Machine-learning estimates, not calculations

Calculations on Pd incorporated on the Si sublattice neighboring F incorporated on the C sublattice (Pd_Si–F_C) in 4H-carborundum with ML-predicted HSE (remark: shallow levels aren't counted) yield a trap level E_t − E_v (0/-) of 2.23 eV.
Calculations on Sn incorporated on the Hf sublattice neighboring S incorporated on the O sublattice (Sn_Hf–S_O) in o-hafnium dioxide in Pca2₁ with ML-estimated HSE (remark: shallow levels aren't counted) yield a trap level E_t − E_v (2+/0) of 1.9 eV.